Learned estimates of DFT results for real and hypothetical materials

Crystal, Space group, Case, Method, Remark, Ionization energy [eV]
Sc3RbO5, "R32, rhombohedral", "(11-23) surface plane, from the bulk band edges", ML-HSE, -, 5.62
TlScW2O8, P-3m1, "(10-10) surface, from the bulk band edges", ML-r²SCAN, -, 9.15
aphthitalite (tripotassium sodium disulfate), -, "(0001) surface plane, from the bulk band edges", ML-HSE, -, 6.31
ScY3Ca6N8, "I422, tetragonal", "(110) surface plane, from the bulk band edges", ML-HSE, -, 3.02
lead metatantalate, "C2/c, monoclinic", "(13-1) surface plane, from the bulk band edges", ML-HSE, -, 7.52
BiLaSe3, "Pnma, orthorhombic", "(010) surface plane, from the bulk band edges", ML-r²SCAN+rVV10, -, 5.34
Na2HfI6, Fm-3m, "(110) surface, from the bulk band edges", ML-HSE, -, 6.68
arsenic pentafluoride, "C2/c, monoclinic", "(110) surface plane, from the bulk band edges", ML-r²SCAN+rVV10, -, 10.87
Al6SiGe2Se3, "I-42d, tetragonal", "(110) surface plane, from the bulk band edges", ML-r²SCAN+rVV10, -, 5.28
K2RbGaP2, Ibam, "(101) surface, from the bulk band edges", ML-HSE, -, 3.19
perovskite VScO3, -, "(031) surface plane, from the bulk band edges", ML-r²SCAN+U, -, 4.78
HfK2O3, "P2_1/m, monoclinic", "(011) surface plane, from the bulk band edges", ML-HSE, -, 4.43
C9H12O4, P-1, "(010) surface, from the bulk band edges", ML-HSE, -, 6.12
BaSnF6, R-3, "(01-12) surface, from the bulk band edges", ML-r²SCAN, -, 9.96
OsBr6F2, "P2_1/c, monoclinic", "(001) surface plane, from the bulk band edges", ML-r²SCAN+rVV10, -, 6.78
Ac2Si3O9, "P6_3/m, hexagonal", "(10-10) surface plane, from the bulk band edges", ML-r²SCAN, -, 6.88
Y3Sc9As4P8O36, P1, "(11-2) surface, from the bulk band edges", ML-HSE, -, 6.75
MgSrPF, "P4/nmm, tetragonal", "(102) surface plane, from the bulk band edges", ML-HSE, -, 4.31
MnCaSe2, "Cmcm, orthorhombic", "(130) surface plane, from the bulk band edges", ML-HSE, -, 5.09
CuPrSrSe3, "Pnma, orthorhombic", "(001) surface plane, from the bulk band edges", ML-r²SCAN+rVV10, 4f levels left out, 3.23
K3As2S11, "C2/c, monoclinic", "(11-1) surface plane, from the bulk band edges", ML-r²SCAN+rVV10, -, 5.18
RuHgF6, "R-3, rhombohedral", "(10-14) surface plane, from the bulk band edges", ML-r²SCAN, -, 7.25
Sc7NiI12, "R-3, rhombohedral", "(12-32) surface plane, from the bulk band edges", ML-r²SCAN, -, 3.97
CaAg2C2O6, "R-3, rhombohedral", "(11-20) surface plane, from the bulk band edges", ML-r²SCAN, -, 5.81
Na3TbYB3O9, P1, "(010) surface, from the bulk band edges", ML-r²SCAN, 4f levels left out, 5.64
RuNiF6, "R-3, rhombohedral", "(10-14) surface plane, from the bulk band edges", ML-HSE, -, 8.77
CaMgSi, Pnma, "(001) surface, from the bulk band edges", ML-r²SCAN, -, 2.40
MoFeKO5, "Pnna, orthorhombic", "(101) surface plane, from the bulk band edges", ML-HSE, -, 7.10
cuspidine-type Ga2La4O9, -, "(103) surface plane, from the bulk band edges", ML-HSE, -, 6.37
LaIr3O6, C2/m, "(31-2) surface, from the bulk band edges", ML-r²SCAN, -, 4.65
fergusonite praseodymium niobate, -, "(021) surface plane, from the bulk band edges", ML-HSE, 4f levels left out, 6.19
ReRu, "P2_13, cubic", "(100) surface plane, from the bulk band edges", ML-HSE, -, 5.21